formula & method & electron barrier [eV] \\
\hline
LaGaO$_3$(100) covered by Fe(110) & ML-r²SCAN+rVV10 with HSE06 band edges & 1.72 \\
ZnO(11−20) covered by Ir(001) & ML-r²SCAN+rVV10 with HSE06 band edges & 0.37 \\
TiAl(101) on Zr-ended CaZrO3(010) (orthorhombic perovskite structure) & ML-r²SCAN+rVV10 with HSE06 band edges & 1.56 \\
Ta$_2$O$_5$(111) covered by Cu$_3$Au(111) & ML-r²SCAN+rVV10 with HSE06 band edges & 1.12 \\
Sr-ended SrHfO$_3$(010) covered by Cr(110) & ML-r²SCAN+rVV10 with HSE06 band edges & 1.84 \\
Y$_2$SiO$_5$(001) covered by Pt$_3$Sn(111) & ML-r²SCAN+rVV10 with HSE06 band edges & 3.88 \\
polar orthorhombic hafnia-structured HfO$_2$(110) covered by TiAl(101) & ML-r²SCAN+rVV10 with HSE06 band edges & 1.84 \\
La$_2$SiO$_5$(−101) covered by Li(110) & ML-r²SCAN+rVV10 with HSE06 band edges & 1.33 \\
Ca-ended CaTiO$_3$(010) covered by Ni(111) & ML-r²SCAN+rVV10 with HSE06 band edges & 1.08 \\
MgWO$_4$(−111) covered by CuPd(110) & ML-r²SCAN+rVV10 with HSE06 band edges & 1.07 \\
Co(0001) on In2O3(0001) (corundum structure) & ML-r²SCAN+rVV10 with HSE06 band edges & -0.25 \\
In(101) on Cu2O(111) (cuprite structure) & ML-r²SCAN+rVV10 with HSE06 band edges & 0.85 \\
LaPO$_4$(010) covered by V(110) & ML-r²SCAN+rVV10 with HSE06 band edges & 2.82 \\
KMgF$_3$(110) covered by RuAl(110) & ML-r²SCAN+rVV10 with HSE06 band edges & 3.31 \\
Y$_2$SiO$_5$(001) covered by Rh(111) & ML-r²SCAN+rVV10 with HSE06 band edges & 3.71 \\
YAlO$_3$(010) covered by RuAl(110) & ML-r²SCAN+rVV10 with HSE06 band edges & 3.89 \\
polar orthorhombic hafnia-structured HfO$_2$(110) covered by Cd(0001) & ML-r²SCAN+rVV10 with HSE06 band edges & 2.49 \\
Ru(0001) on LaGaO3(100) (orthorhombic perovskite structure) & ML-r²SCAN+rVV10 with HSE06 band edges & 2.13 \\
MgO(110) covered by CoAl(110) & ML-r²SCAN+rVV10 with HSE06 band edges & 2.89 \\
Ca-ended CaZrO$_3$(010) covered by TiN(001) & ML-r²SCAN+rVV10 with HSE06 band edges & 0.92 \\
Y$_2$Si$_2$O$_7$(111) covered by Cd(0001) & ML-r²SCAN+rVV10 with HSE06 band edges & 2.40 \\
β-gallia-structured Ga$_2$O$_3$(100) covered by Fe(110) & ML-r²SCAN+rVV10 with HSE06 band edges & 0.34 \\
Ti-ended CaTiO$_3$(010) covered by Pd(111) & ML-r²SCAN+rVV10 with HSE06 band edges & 1.00 \\
B$_2$O$_3$(01−11) covered by Pt$_3$Sn(111) & ML-r²SCAN+rVV10 with HSE06 band edges & 3.78 \\
TiN(001) on SrO-ended SrTiO3(001) (cubic perovskite structure) & ML-r²SCAN+rVV10 with HSE06 band edges & 0.08 \\
SnO2-ended BaSnO$_3$(001) covered by CuPd(110) & ML-r²SCAN+rVV10 with HSE06 band edges & 0.35 \\
TeO$_2$(101) covered by RuAl(110) & ML-r²SCAN+rVV10 with HSE06 band edges & 1.75 \\
LiTaO$_3$(10−10) covered by TiAl(101) & ML-r²SCAN+rVV10 with HSE06 band edges & 0.77 \\
AlF$_3$(01−12) covered by Ti(0001) & ML-r²SCAN+rVV10 with HSE06 band edges & 2.94 \\
tetragonal zirconia-structured ZrO$_2$(001) covered by Cd(0001) & ML-r²SCAN+rVV10 with HSE06 band edges & 0.79 \\
WO$_3$(001) covered by Sn(100) & ML-r²SCAN+rVV10 with HSE06 band edges & 0.21 \\
α-silicon nitride-structured Si$_3$N$_4$(0001) covered by In(101) & ML-r²SCAN+rVV10 with HSE06 band edges & 3.89 \\